Surrogate-model predictions

With ML-estimated r²SCAN+rVV10, we obtain for Nb(110) (Im-3m) on PtCoO2(0001) (R-3m) an interfacial work of separation of 6.83 J m⁻².

With ML-estimated r²SCAN+rVV10, we obtain for MnIr(101) (P4/mmm) on CdTe(111)B (F-43m) (remark: this method failed a lab check: work of separation) an interfacial work of separation of 1.65 J m⁻².

Calculations on Sn(101) (I41/amd) on MgF2(110) (P42/mnm) with ML-estimated r²SCAN+rVV10 (remark: this method failed a lab check: work of separation) yield an interfacial work of separation of 0.37 J m⁻².

With ML-estimated r²SCAN+rVV10, we obtain for CdF2(110) (Fm-3m) on SrBiO3(010) (P21/c) an interfacial work of separation of 1.15 J m⁻².

Calculations on Ti2AlN(0001) (P63/mmc) on HfTe5(010) (Cmcm) with ML-estimated r²SCAN+rVV10 yield an interfacial work of separation of 2.19 J m⁻².

Calculations on V3Sb(111) (Pm-3n) on CaAgP(10-10) (P-62m) with ML-estimated r²SCAN+rVV10 (remark: this method failed a lab check: work of separation) yield an interfacial work of separation of 2.75 J m⁻².

Calculations on Fd-3m Fe3O4(100) on Fm-3m PbSe(100) with ML-estimated r²SCAN+rVV10 (remark: this method failed a lab check: work of separation) yield an interfacial work of separation of 1.06 J m⁻².

With ML-estimated r²SCAN+rVV10, we obtain for MgV2O6(001) (C2/m) on InBO3(10-11) (R-3c) an interfacial work of separation of 1.08 J m⁻².

With ML-estimated r²SCAN+rVV10, we obtain for Zr5Ge3(0001) (P63/mcm) on CoAl(100) (Pm-3m) an interfacial work of separation of 4.8 J m⁻².

Calculations on VNi3(112) (I4/mmm) on BaCu2Se2(101) (Pnma) with ML-estimated r²SCAN+rVV10 (remark: this method failed a lab check: work of separation) yield an interfacial work of separation of 2.24 J m⁻².

Calculations on Ta2B(101) with a Zr(0001) overlayer with ML-estimated r²SCAN+rVV10 (remark: this method has passed no lab check, and failed one on pairs that react) yield an interfacial work of separation of 4.46 J m⁻².

Calculations on YMg(110) (Pm-3m) on Ta2C(01-11) (P-3m1) with ML-estimated r²SCAN+rVV10 yield an interfacial work of separation of 2.66 J m⁻².

Calculations on Fe(110) on B-ended MoB2(0001) (rhombohedral MoB2 structure) with ML-estimated r²SCAN+rVV10 (remark: this method has passed no lab check, and failed one on pairs that react) yield an interfacial work of separation of 4.75 J m⁻².

Calculations on P63/mmc Ru(0001) on Imm2 Cu2SnTe3(121) with ML-estimated r²SCAN+rVV10 yield an interfacial work of separation of 2.56 J m⁻².

Calculations on MnAs(10-11) (P63/mmc) on WS2(0001) (P63/mmc) with ML-estimated r²SCAN+rVV10 (remark: this method failed a lab check: work of separation) yield an interfacial work of separation of 0.47 J m⁻².

Calculations on CaS(100) (Fm-3m) on Pb2OClF(010) (Cmme) with ML-estimated r²SCAN+rVV10 yield an interfacial work of separation of 0.44 J m⁻².

With ML-estimated r²SCAN+rVV10, we obtain for RuO2(100) (P42/mnm) on SrS(100) (Fm-3m) (remark: this method failed a lab check: work of separation) an interfacial work of separation of 0.69 J m⁻².

Calculations on CuInSe2(101) (I-42d) on Ba2HfS4(110) (I4/mmm) with ML-estimated r²SCAN+rVV10 yield an interfacial work of separation of 0.65 J m⁻².

With ML-estimated r²SCAN+rVV10, we obtain for Im-3m Nb(111) on Fm-3m Ir(111) an interfacial work of separation of 5.02 J m⁻².

Calculations on PbTiO3(100) (P4mm) on YCuS2(100) (Pnma) with ML-estimated r²SCAN+rVV10 yield an interfacial work of separation of 1.15 J m⁻².

With ML-estimated r²SCAN+rVV10, we obtain for LaCd(110) (Pm-3m) on Hf5Te4(100) (I4/m) an interfacial work of separation of 1.2 J m⁻².

Calculations on VIr3(110) (Pm-3m) on RuO2(110) (P42/mnm) with ML-estimated r²SCAN+rVV10 yield an interfacial work of separation of 3.33 J m⁻².

With ML-estimated r²SCAN+rVV10, we obtain for I4/mmm TiAl3(001) on Pm-3m ScRh3(100) an interfacial work of separation of 6.43 J m⁻².

With ML-estimated r²SCAN+rVV10, we obtain for TaN(10-11) (P-6m2) on Ru2Si(001) (Pnma) an interfacial work of separation of 4.53 J m⁻².

Calculations on PbWO4(001) with a CuZn(110) overlayer with ML-estimated r²SCAN+rVV10 (remark: this method failed a lab check: a work of adhesion's change between two substrates) yield an interfacial work of separation of 0.53 J m⁻².

With ML-estimated r²SCAN+rVV10, we obtain for CoAl(110) on SrSnO3(001) (orthorhombic perovskite structure) (remark: this method failed a lab check: a work of adhesion's change between two substrates) an interfacial work of separation of 2.42 J m⁻².

With ML-estimated r²SCAN+rVV10, we obtain for HfB2(0001) (P6/mmm) on LaH2(111) (Fm-3m) an interfacial work of separation of 3.38 J m⁻².

Calculations on rutile-type SiO2(100) with a Ga(010) overlayer with ML-estimated r²SCAN+rVV10 (remark: this method failed a lab check: a work of adhesion's change between two substrates) yield an interfacial work of separation of 0.24 J m⁻².

With ML-estimated r²SCAN+rVV10, we obtain for TiIr3(111) (Pm-3m) on OsAs2(010) (Pnnm) (remark: this method failed a lab check: work of separation) an interfacial work of separation of 3.32 J m⁻².

Calculations on Pnma SrNbO3(100) on P4/nmm BiOCl(001) with ML-estimated r²SCAN+rVV10 (remark: this method failed a lab check: work of separation) yield an interfacial work of separation of 0.79 J m⁻².

With ML-estimated r²SCAN+rVV10, we obtain for Ta2Se3(10-1) (P21/m) on PdCoO2(01-15) (R-3m) an interfacial work of separation of 1.26 J m⁻².

With ML-estimated r²SCAN+rVV10, we obtain for RuB2(110) (Pmmn) on CuInO2(11-20) (R-3m) (remark: this method failed a lab check: work of separation) an interfacial work of separation of 2.19 J m⁻².